Approximate values: calculated results with some random noise added.

With the approximate HSE06 functional, the migration barrier in all three dimensions for Au_i migration in boron monoarsenide (F-43m, zinc-blende, +1 charge state) works out to about 0.6 eV.
Modelling the N–O complex (N_S–O_S) in 2H-tungsten(IV) sulfide (P6_3/mmc) (remark: N_S–O_S(0) has its parts in two layers) with approximate HSE06, one finds that the E_bind for neutral pair from neutral constituents (positive means attraction) is about -0.08 eV.
With the approximate HSE06 functional, the impurity segregation energy (interface minus bulk Al0.5Ga0.5As) for Cd_Al or Cd_Ga at the Al0.5Ga0.5As/GaAs(001) interface (1.56×10¹⁴ atoms/cm²) works out to -0.1 eV.
With the approximate HSE06 with spin–orbit coupling functional, the CBO (In0.75Al0.25As − InAs) for the junction between InAs and Al0.25In0.75As, (001) orientation, at the in-plane lattice constant of InAs works out to about 0.34 eV.
Based on approximate r2SCAN, the energy of the lowest-lying structure found with net charge -3 and pair distance 4.54 Å, referenced to the closest pair for the Al–Ba complex (Al_Hf–Ba_Hf) in monoclinic hafnium dioxide is estimated at 0.85 eV.
Property: change in electron Schottky barrier height; system: the P-on-Si substitution with 6 Ti and 1 Si neighbours in the film of the a-Ti0.50Si0.50-on-Si contact (site 13, sample 8); approximate HSE06 (VASP, unrelaxed, k points: 2) value: 0.0 eV.
For diffusion of Te-site As via Te vacancies in cadmium(II) telluride (+1 charge state), the migration barrier in all three dimensions at the approximate r2SCAN level of theory is 1.90 eV.
Using approximate r2SCAN, we find that the segregation energy normalised per defect for the Mo Σ17(410) GB with O substituted for Mo at the loose site is -0.28 eV.
